# Properties predicted by machine learning for possibly hypothetical materials

| crystal | symmetry | system | method | remark | result |
|---|---|---|---|---|---|
| ZrGe2/diamond(100) Schottky junction | - | - | ML-r2SCAN with HSE06 band edges | this method failed a lab check | barrier height Φ_Bn 3.98 eV |
| Cr6SeO12 | R-3, no. 148 | - | ML-DFT (r2SCAN) | - | static dielectric constant ε_0 16.4 |
| K3Cu2O5 | Cmmm | - | ML-hybrid DFT (HSE06) | - | formation energy per atom -0.93 eV/atom |
| MgSi6Ge3B2C2 | P21, no. 4 | carbon self-interstitial (C_i), under the most favorable growth conditions for the defect | ML-r2SCAN with HSE06 band edges | further charges may be stable | energy of defect formation with the Fermi level at the gap centre 3.49 eV |
| Mo3N2H | P63/mmc | (21-30) surface | ML-DFT (r2SCAN) | - | vacuum work function 4.19 eV |
| HfRu/AlGaAs2(001) Schottky junction | - | - | ML-r2SCAN with HSE06 band edges | this method failed a lab check | barrier height Φ_Bn 0.84 eV |
| In2Cu3SnBi3Te2S4 | P-1 | - | ML-r2SCAN+rVV10 | - | estimated band gap 0.04 eV |
| GaCdAgTeSe2 | C2221, no. 20 | - | ML-HSE06+D3 | - | clamped-ion dielectric permittivity ε(∞) 7.20 |
| Pd6V3Mn3I8Br16 | Amm2, no. 38 | - | ML-r2SCAN+rVV10 | - | modulus of rigidity (G) 7.6 GPa |
| Ca2Ge3O8 | P21/c, no. 14 | neutral oxygen vacancy (V_O), O-rich conditions | ML-DFT (r2SCAN) | - | energy of formation 3.51 eV |
| IrLa2 | R-3m, no. 166 | - | ML-DFT (r2SCAN) | - | formation energy per atom -0.65 eV/atom |
| GaZnSrBa | F-43m, no. 216 | - | ML-DFT (r2SCAN) | - | direction-averaged coefficient of linear thermal expansion (CLTE) at 300 K 22.0 ppm/K |